Predictions of a model fitted to DFT for materials that may not exist:

Compound & Symmetry & Case & Functional & Remark & Result \\
\hline
orthorhombic Lu$_{4}$Sb$_{3}$Se & Cmmm & - & ML-r2SCAN+rVV10 & - & energy of the lowest-lying plasmon 13 eV \\
orthorhombic La$_{2}$PdGe$_{3}$ & Fmmm & - & ML-r²SCAN & - & imaginary part of the interband dielectric function at 0.75 eV 18 \\
LaTa3O9 & C2221 & - & ML-r²SCAN & - & electronic polarizability α$_{e}$ 23 Å³ per formula unit \\
CrPd12Y3 & Im-3m & - & ML-r²SCAN & - & saturation magnetic polarisation J$_{s}$ 0.01 T \\
monoclinic Ba$_{16}$SbP$_{7}$O$_{24}$Hf$_{8}$ & Cm & - & ML-r2SCANh & - & estimated electronic band gap E$_{g}$ with SOC included 2.1 eV \\
orthorhombic In$_{2}$Ga$_{5}$Sb$_{3}$N$_{4}$ & Pnnm & - & ML-r²SCAN & - & m*$_{DOS}$ (electrons) 0.19 mₑ \\
monoclinic CaGaTaO$_{5}$ & C2/c & antisite Ga on the Ca sublattice, growth conditions giving the lowest defect formation energy & ML-r2SCAN with HSE06 band edges & further charges may be stable & E$_{f}$(q = +1, E$_{F}$ = E$_{VBM}$) -1.7 eV \\
ScAlO$_{3}$(100) (Pnma) deposited on HfO$_{2}$(001) (P4$_{2}$/nmc) & - & - & ML-r2SCAN+rVV10 & - & shortest interfacial contact distance 2.0 angstrom \\
monoclinic Zn$_{5}$P$_{6}$Ag & C2/m & - & ML-r²SCAN & - & wavelength of the reflectance dip 587 nm \\
Zn4InP2Pt8 & P-62m & - & ML-r²SCAN & - & imaginary part of the interband dielectric function at 0.75 eV 46 \\
CsGaP2 & Cmme & - & ML-r2SCAN with spin–orbit coupling & - & SOC-induced valence-band spin splitting 0.0 meV \\
orthorhombic Ca$_{5}$LaAg$_{6}$ & Cmmm & - & ML-r²SCAN & - & speed of sound (longitudinal) 3.5 km/s \\